These calculated values have been blurred a little, so none is exact

formula & space group & system & functional & remark & result \\
\hline
α-Al2O3 & - & C_O-V_O complex & approximate HSE06 & C_O–v_O(+6) can rearrange into a lower defect; the host may rearrange around C_O–v_O(+6); C_O–v_O(+6) may not be converged; C_O(+4) may not be converged & complex binding energy for total charge +6 -2.1 eV \\
InGaAs2 & P-4m2 & migration of interstitial chlorine, ordered zinc-blende, charge +1 & approximate r2SCAN & - & migration barrier (within the (0 0 1) plane) 1.23 eV \\